Estimates for ideal, clean interfaces

Fd-3m Bi2Ru2O7(111) on I41/amd TbVO4(100); ML-estimated r²SCAN+rVV10 (remark: this method failed a lab check: work of separation); interface separation energy 1.21 J m-2
Fm-3m HfC(100) on Fd-3m YNi2(111); ML-estimated r²SCAN+rVV10; interface separation energy 2.54 J m-2
Pd(001) on ZrC(001) (rock salt structure); ML-estimated r²SCAN+rVV10 (remark: this method has passed no lab check, and failed one on pairs that react); work of interfacial separation per unit area 3.25 J m-2
hexagonal LaCu2 (10-11) on TiSi2 (001) [Cmcm]; ML-estimated r²SCAN+rVV10; interface separation energy 2.52 J m-2
hexagonal MnBi (10-10) on rhombohedral Bi (01-12); ML-estimated r²SCAN+rVV10; interface separation energy 0.78 J m-2
tetragonal HfH2 (101) on orthorhombic AlInN2 (010) [wurtzite (10-10)]; ML-estimated r²SCAN+rVV10 (remark: this method failed a lab check: work of separation); interface separation energy 2.73 J m-2
CuAu (101)/tugarinovite-type MoO2 (010) stack; ML-estimated r²SCAN+rVV10 (remark: this method has passed no lab check, and failed one on pairs that react); work of interfacial separation per unit area 0.85 J m-2
B2 YbIn (110) on cubic LuMg (110); ML-estimated r²SCAN+rVV10; interface separation energy 2.35 J m-2
B1 ErAs (100) on orthorhombic VB (010); ML-estimated r²SCAN+rVV10; interface separation energy 2.55 J m-2
tetragonal Co2B (211) on α-Tl (10-10); ML-estimated r²SCAN+rVV10; interface separation energy 1.83 J m-2
hexagonal AuSn (10-10) on orthorhombic GeS (100); ML-estimated r²SCAN+rVV10 (remark: this method failed a lab check: work of separation); interface separation energy 0.48 J m-2
P6/mmm BaAg5(0001) on Im-3m V(100); ML-estimated r²SCAN+rVV10; interface separation energy 2.78 J m-2
NaCl-type TbAs (100) on orthorhombic LaRh (111); ML-estimated r²SCAN+rVV10; interface separation energy 1.65 J m-2
Im-3m Cs(110) on Pnnm RuSb2(110); ML-estimated r²SCAN+rVV10 (remark: this method failed a lab check: work of separation); interface separation energy 1.09 J m-2
monoclinic Ta6S (100) on orthorhombic LiB3O5 (100); ML-estimated r²SCAN+rVV10 (remark: this method failed a lab check: work of separation); interface separation energy 0.95 J m-2
Fd-3m MgCu2(110) on Pm-3m BaSnO3(110); ML-estimated r²SCAN+rVV10 (remark: this method failed a lab check: work of separation); interface separation energy 2.12 J m-2
Pm-3m TiRu(100) on Fm-3m Rh(100); ML-estimated r²SCAN+rVV10; interface separation energy 6.03 J m-2
body-centered cubic V (110) on cubic NaCl (100); ML-estimated r²SCAN+rVV10 (remark: this method failed a lab check: work of separation); interface separation energy 0.43 J m-2
orthorhombic MoGe2 (100) on orthorhombic Ag2BaSnSe4 (010); ML-estimated r²SCAN+rVV10 (remark: this method failed a lab check: work of separation); interface separation energy 1.36 J m-2
cubic La (100) on orthorhombic Sr2Sn (001); ML-estimated r²SCAN+rVV10 (remark: this method failed a lab check: work of separation); interface separation energy 1.08 J m-2
rhombohedral AgScO2 (01-12) on rhombohedral AgInO2 (01-12); ML-estimated r²SCAN+rVV10; interface separation energy 1.9 J m-2
orthorhombic Ag3Sn (001) on trigonal AgScSe2 (10-12); ML-estimated r²SCAN+rVV10 (remark: this method failed a lab check: work of separation); interface separation energy 0.8 J m-2
body-centered cubic V (110) on rhombohedral LaAlO3 (01-12); ML-estimated r²SCAN+rVV10 (remark: this method failed a lab check: work of separation); interface separation energy 2.05 J m-2
cubic NbC (100) on bct In (110); ML-estimated r²SCAN+rVV10; interface separation energy 1.01 J m-2
tetragonal NbP (001) on cubic LaNi2 (100); ML-estimated r²SCAN+rVV10; interface separation energy 3.35 J m-2
Fm-3m LaBi(100) on I4/mmm MoSi2(101); ML-estimated r²SCAN+rVV10; interface separation energy 1.56 J m-2
D0a Cu3Al (100) on hexagonal PbI2 (0001) [4H polytype]; ML-estimated r²SCAN+rVV10 (remark: this method failed a lab check: work of separation); interface separation energy 0.31 J m-2
pyrite-type PtAs2 (110) on monoclinic BaBiO3 (10-1); ML-estimated r²SCAN+rVV10; interface separation energy 1.55 J m-2
hexagonal AuSn (0001) on trigonal BaMg2Bi2 (0001); ML-estimated r²SCAN+rVV10 (remark: this method failed a lab check: work of separation); interface separation energy 1.48 J m-2
cubic TiRu (100) on cubic AlP (110); ML-estimated r²SCAN+rVV10 (remark: this method failed a lab check: work of separation); interface separation energy 3.17 J m-2
hexagonal Cd (10-10) on monoclinic Al2O3 (100); ML-estimated r²SCAN+rVV10 (remark: this method failed a lab check: work of separation); interface separation energy 0.44 J m-2
rock-salt NbN (100) on cubic MgSe2 (110); ML-estimated r²SCAN+rVV10 (remark: this method failed a lab check: work of separation); interface separation energy 1.26 J m-2